- Ag(001) on NbB(111) (CrB structure): ML-r2SCAN+rVV10 (remark: this method failed a lab check) reversible work per unit area to separate the interface into two free surfaces 2.50 J/m²
- Cu(001)/SrO(001) interface: ML-r2SCAN+rVV10 (remark: this method failed a lab check) reversible work per unit area to separate the interface into two free surfaces 0.91 J/m²